| crystal | space group | method | birefringence (λ = 589 nm) |
|---|---|---|---|
| monoclinic Ag₂CrCl₄ | C2/c, no. 15 | ML-r²SCAN+U shifted to the HSE06 gap | 0.08 |